Estimates, from a fitted model

compound | ML-estimated band gap [electronvolts]
In₅AgHg₂TeS₉ 1.6
Ga₆SnS₁₀ 3.1
Ba3P3S10Cl 3.6
Li₀.₅Al₀.₅₁Ni₀.₅Ge₁.₄₉N₃ 3.2
In₀.₈₅B₀.₁₅N 1.4
InSb₀.₉₈₈₇C₀.₀₁₁₃ 0.16
CsEu₂CuSe₄ 1.1
HfSe1.3S0.7 1.4
Tb₂SrB₈S₁₆ 2.7
Ge₀.₃H₂C₀.₇O 5.3
Ge₀.₁₈TePb₀.₈₂ 0.29
CaTiSnS5 1.2
In0.72Ga0.28P 1.7
rhombohedral Fe₀.₁₉Cr₁.₈₁O₃ (No. 167) 2.5
PrAsO3 3.6
orthorhombic Bi₂Si₀.₀₈Ge₀.₉₂O₅ (No. 36) 3.4